Machine-learning estimates, not calculations

formula  case  functional  binding energy of the complex (> 0 is attractive) for P_Si• + Si_O′ -> (P_Si–Si_O)× [eV]
alpha-quartz silicon dioxide  defect pair of substitutional phosphorus on the silicon site and a silicon-on-oxygen antisite defect  ML-estimated DFT-HSE06  2.86